Surrogate-model predictions for real and hypothetical materials (not simulated directly)

When spinel In2MgSe4 (evaluated at temperature T = 300 K) is calculated with ML-r2SCAN+rVV10, the lattice thermal conductivity without isotope scattering is 3.7 W/m-K.

When the Se_Si defect in Al2SiSe in P-4m2, No. 115 (under the most favorable growth conditions for the defect) is calculated with ML-r2SCAN with HSE06 band edges (remark: further charges may be stable), the E_form (EF at midgap) is 0.20 eV.

When In0.4375Al0.5Ga0.0625P/AlAs0.25P0.75 (substrate: In0.018Ga0.982As(110)) is calculated with ML-HSE06 + spin-orbit coupling (remark: this method failed a lab check), the band offset VBM(In0.4375Al0.5Ga0.0625P) − VBM(AlAs0.25P0.75) is 0.03 eV.

We ran ML-DFT (r2SCAN) on melt-quenched amorphous lanthanum hafnium yttrium oxide (Hf/(La+Hf+Y) = 0.24, Y/(La+Hf+Y) = 0.17) (remark: a learned potential made the glass) and found that its εs is 23.4.

We ran ML-DFT (r2SCAN) on Cs3Sc3ZrS8 in R-3m, No. 166 and found that its valence-band hole effective mass is 0.80 mₑ.

We ran ML-DFT (r2SCAN) on RhAsO4 in P-1, No. 2 and found that its optical dielectric constant calculated with r2SCAN is 5.67.

We ran ML-DFT (r2SCAN) on melt-quenched amorphous silicon titanium magnesium oxide (Si0.83Ti0.11Mg0.06O1.94) (remark: a learned potential made the glass) and found that its predicted energy gap including band tails is 3.32 eV.

We ran ML-rev-vdW-DF2 on Pr5Bi4Te in R-3m, No. 166 (remark: 4f levels left out) and found that its predicted band gap is 0.00 eV.

We ran ML-r2SCAN+rVV10 on Rb2U2SnTe6 in C2/m and found that its CBM effective mass is 3.8 mₑ.

We ran ML-r2SCAN+rVV10 with HSE06 band edges on the AlTi4N3 (0001) [P6_3/mmc]/SrSb2O6 (11-20) [P-31m] interface (remark: this method failed a lab check) and found that its electron barrier height is 0.54 eV.

We ran ML-DFT (r2SCAN) on the neutral V_Sc defect in PtSc in Pm-3m, No. 221 (in the scandium-rich limit) and found that its ΔEf is 2.56 eV.

We ran ML-HSE06 + spin-orbit coupling on Si/Si0.625Ge0.3125Sn0.0625 (substrate: Si0.5625Ge0.4375(110)) (remark: this method failed a lab check) and found that its band offset CBM(Si0.625Ge0.3125Sn0.0625) − CBM(Si) is 0.18 eV.

When the (213) KPtGa2P surface in I4mm, No. 107 is calculated with ML-DFT (PBEsol), the surface energy is 0.66 J m⁻².

We ran an ML model of a dielectric-dependent hybrid + spin-orbit coupling on BaHf0.75Ti0.25O3/Sr0.5Pb0.5Sn0.75Ti0.25O3 (substrate: KTaO3(001)) (remark: this method failed a lab check) and found that its band offset VBM(BaHf0.75Ti0.25O3) − VBM(Sr0.5Pb0.5Sn0.75Ti0.25O3) is -0.90 eV.

We ran ML-DFT (r2SCAN) on Y6C2Se2N in C2/m, No. 12 and found that its bulk elastic modulus is 95 GPa.

We ran ML-DFT (r2SCAN) on NaV6C11 in C2/m, No. 12 and found that its predicted band gap is 0.00 eV.

When Fe3Ge2O8 in P2_1/c, No. 14 is calculated with ML-r2SCAN+U and HSE06, the high-frequency dielectric constant is 4.19.

When Pa5As3 in Cmme, No. 67 is calculated with ML-DFT (r2SCAN), the predicted band gap is 0.00 eV.

When CdP2O7 in P2_1/c, No. 14 is calculated with ML-r2SCAN+U, the predicted band gap is 3.87 eV.

When the (10-17) Y2PS surface in R-3m, No. 166 is calculated with ML-r2SCAN+rVV10, the work function φ is 3.05 eV.

We ran ML-DFT (r2SCAN) on TlLuW2O8 in C2/c, No. 15 (evaluated at temperature T = 300 K) and found that its lattice thermal conductivity without isotope scattering is 1.91 W/m-K.

When Y3Zn8Ni3Au18 in P4mm, No. 99 is calculated with ML-DFT (r2SCAN), the shear modulus is 28.4 GPa.

We ran ML-DFT (r2SCAN) on a-SiO2/(Sc,Ce)Ox/a-HfO2 (Sc:Ce = 75:25 in the interlayer) (remark: a learned potential made the glass; this method failed a lab check; the HfO2 is largely crystalline) and found that its threshold voltage shift is -0.304 V.

We ran ML-DFT (r2SCAN) on the (11-20) Y2Se3 surface in P6_1, No. 169 (from the bulk band edges) and found that its ionization potential is 5.47 eV.